Surrogate-model predictions

- hexagonal Zn (0001)/orthorhombic Ag3PSe4 (010) junction: ML-r2SCAN+rVV10 (remark: this method failed a lab check: work of separation) work of separation 0.66 J/m²
- CsCl-type YbPd (110)/trigonal CaMg2Bi2 (0001) junction: ML-r2SCAN+rVV10 (remark: this method failed a lab check: work of separation) work of separation 1.38 J/m²
- Fm-3m Co2FeAl(110) on C2/c Pd5B2(100): ML-r2SCAN+rVV10 work of separation 3.59 J/m²
- Fm-3m ScSe(100) on Im-3m Fe(110): ML-r2SCAN+rVV10 work of separation 2.14 J/m²